Surrogate-model predictions

Q: What does ML-r2SCAN+rVV10 give for P-3m1 Ag2BaS2(0001) on R-3m SrCN2(01-12)?
A: The work of separation W_sep is 0.7 J/m².

Q: What does ML-r2SCAN+rVV10 give for a Li (100) (Im-3m)/Dy (10-10) (P63/mmc) junction?
A: The work of separation W_sep is 1.3 J/m².

Q: What does ML-r2SCAN+rVV10 give for Fm-3m Al(110) on P-3m1 Ag2F(01-11)?
A: The work of separation W_sep is 2.19 J/m².

Q: What does ML-r2SCAN+rVV10 give for a Ti3Al (0001) (P63/mmc)/Cd (0001) (P63/mmc) junction?
A: The work of separation W_sep is 2.55 J/m².